Calculated results with some random noise added

theta-Al2O3 (C2/m), Hf at an Al site next to substitutional Hf on the Al sublattice | approximate HSE06 (remark: the host may rearrange around Hf_Al–Hf_Al(-1); the host may rearrange around Hf_Al–Hf_Al(-2)) | -1/-2 charge-state transition energy above the VBM 6.04 eV
m-HfO2, silicon replacing a hafnium atom next to an extra, interstitial copper atom | approximate HSE06 | neutral-state association energy 1.87 eV
HfZrO4 (Pc), substitutional Y on the Hf sublattice next to Y replacing a Hf atom, an ordered alloy | approximate HSE06 (remark: the host may rearrange around Y_Hf–Y_Hf(+2); the host may rearrange around Y_Hf(+1)) | binding energy (positive if they attract) (Y_Hf(+1) + Y_Hf(+1) → Y_Hf–Y_Hf(+2)) 0.55 eV
baddeleyite (ZrO2), Y replacing a Zr atom beside Ca replacing a Zr atom | approximate HSE06 (remark: the host may rearrange around Ca_Zr–Y_Zr(-1); the host may rearrange around Ca_Zr(0)) | energy released by the reaction Ca_Zr(0) + Y_Zr(-1) → Ca_Zr–Y_Zr(-1) 0.44 eV